Estimates for ideal, clean interfaces

formula; theory; remark; interface separation energy [J/m2]
P63/mmc Cd(0001) on Fm-3m NaCl(100); ML-estimated r²SCAN+rVV10; this method failed a lab check: work of separation; 0.28
P4/mmm MnGa(001) on I41/amd NbBO4(110); ML-estimated r²SCAN+rVV10; this method failed a lab check: work of separation; 2.08